{"formula": "SrAgP2", "sg": "P2/m", "xc": "ML-DFT (r2SCAN)", "imaginary part of the interband dielectric function at 1 eV": 4.41}
{"formula": "FeAu2Pt8", "sg": "C2/m", "xc": "ML-DFT (r2SCAN)", "spin polarization at the Fermi level [%]": -18}
{"formula": "ZnPtO3", "sg": "Cmcm", "xc": "ML-r2SCAN with spin–orbit coupling", "conduction-electron spin splitting [meV]": 0.0}
{"formula": "ZnV5Pd2", "sg": "P-4m2", "xc": "ML-DFT (r2SCAN)", "Poisson ratio": 0.284}
{"formula": "AgZn2GaO4", "sg": "I-42m", "xc": "ML-DFT (r2SCAN)", "lattice vibrational free energy at 298 K [meV atom⁻¹]": 18}
{"formula": "Ca2CdAs2", "sg": "Cmc2_1", "xc": "ML-r2SCAN shifted to the HSE06 gap", "refractive index for 589 nm light polarised parallel to the c-axis": 3.59}
{"formula": "Sr2Ga2O5(0 1 0)", "sg": "C2/c", "case": "from the bulk band edges", "xc": "ML-DFT (r2SCAN)", "electron affinity (EA) [eV]": 1.67}
{"formula": "V2Ti2C3", "sg": "C2/m", "xc": "ML-DFT (r2SCAN)", "imaginary part of the interband dielectric function at 5 eV": 11.4}
{"formula": "Zr3Si2Zn3", "sg": "P-62m", "xc": "ML-DFT (r2SCAN)", "largest principal plasma frequency [eV]": 2.71}
{"formula": "Ag3TaSe4", "sg": "I-43m", "xc": "ML-r2SCAN+rVV10", "cohesive energy Ec [eV per atom]": 3.94}
{"formula": "Y2Ni2Ga3", "sg": "C2/m", "xc": "ML-DFT (r2SCAN)", "largest principal plasma frequency [eV]": 4.41}
{"formula": "Y2Ti5Ga4", "sg": "Fmmm", "xc": "ML-DFT (r2SCAN)", "interband ε2 averaged over 800–2500 nm": 34.1}
{"formula": "LaScPd2Si2", "sg": "P-3m1", "xc": "ML-DFT (r2SCAN)", "interband ε2 averaged over 800–2500 nm": 19.4}
{"formula": "Cs2Rb3KBr6", "sg": "C2/m", "xc": "ML-r2SCAN+rVV10 shifted to the HSE06 gap", "E_onset (direct absorption, α = 10/μm) [eV]": 6.28}
{"formula": "La5Ge2Te3S2", "sg": "I4/mmm", "xc": "ML-r2SCAN+rVV10", "spectral width of the hyperbolic regime [eV]": 0.370}
{"formula": "As2LaWTe6", "sg": "C2/m", "xc": "ML-r2SCAN+U", "κph,min [W m⁻¹ K⁻¹]": 0.332}
{"formula": "NiAl (110) on Y2O3 (110) (bixbyite type)", "xc": "ML-r2SCAN+rVV10", "remark": "this method failed a lab check", "wetting angle θ [°]": 110}
{"formula": "Cu4PtSn", "sg": "Pm", "xc": "ML-DFT (r2SCAN)", "Young's modulus of elasticity [GPa]": 108}
{"formula": "Ca2AgZn5", "sg": "Cmcm", "xc": "ML-DFT (r2SCAN)", "reflectance at 633 nm [%]": 76.4}
{"formula": "Ti4AgGa7Al4", "sg": "P-42m", "xc": "ML-DFT (r2SCAN)", "spectral width of the hyperbolic regime [eV]": 0.000}
{"formula": "P42/mnm TiO2(110) on Pnma LaScO3(001)", "xc": "ML-r2SCAN+rVV10 with HSE06 band edges", "conduction band offset of TiO2 with respect to LaScO3 [eV]": -2.14}
{"formula": "Sc3RuRh2Al3", "sg": "P-62m", "xc": "ML-DFT (r2SCAN)", "C11 [GPa]": 178}
{"formula": "SrCd2CrN4", "sg": "Pmn2_1", "xc": "ML-DFT (r2SCAN)", "C13 [GPa]": 83}
{"formula": "C16H6OCuF10N2", "sg": "P1", "xc": "ML-r2SCAN with spin–orbit coupling", "r2SCAN band gap with spin-orbit coupling [eV]": 2.06}
{"formula": "Y3NbO7", "sg": "Cmcm", "xc": "ML-DFT (r2SCAN)", "V/N [Å³/atom]": 13.1}
{"formula": "Sr7NiMn16F48", "sg": "P2/c", "xc": "ML-DFT (r2SCAN)", "μ_0M_s [T]": 0.166}
{"formula": "ScMgPd", "sg": "P-62m", "xc": "ML-DFT (r2SCAN)", "reflectance at 450 nm [%]": 46.7}
{"formula": "CsCdCl3", "sg": "Pnma", "xc": "ML-r2SCAN+rVV10", "conduction-band effective mass along c [m_e]": 0.53}
{"formula": "RbCuBeTe2", "sg": "Cmme", "xc": "ML-r2SCAN+rVV10", "largest phonon DOS gap [cm⁻¹]": 168}
{"formula": "Y6Cu3Bi2O5", "sg": "I4mm", "xc": "ML-DFT (r2SCAN)", "inverse volume compressibility [GPa]": 82}
{"formula": "KMgSb", "sg": "P4/nmm", "xc": "ML-hybrid DFT (HSE06)", "below-gap reflectance": 0.192}
{"formula": "Ni3RhGe4", "sg": "Pm", "xc": "ML-DFT (r2SCAN)", "small-sphere absorption in water over the 700–1350 nm range [μm²/μm³]": 4.70}